Estimates, from a fitted model

For each compound: ML-estimated bandgap [eV]; ML-estimated compression modulus [GPa]
Cu2CdGeS0.09Se3.91 1.3 65
KMnN3O7 2.8 30.1
AgAs0.17Sb0.83S2 1.8 29.3
CaZrS2.26O0.74 2.5 85
Sr3PbI2Br6 3.7 21.6
calcium gallium oxide (Ca0.99Ga0.01O) [Fm-3m, No. 225] 6.9 114
Sb2Te2.82Se0.18 0.32 36.2
Lu8Ti2TeSe8O10 0.74 84